1. trigonal YbRhNpO$_{6}$ (P$\bar{3}$1c): ML-r²SCAN density-of-states mass m$_{d}$* for holes 6 m_e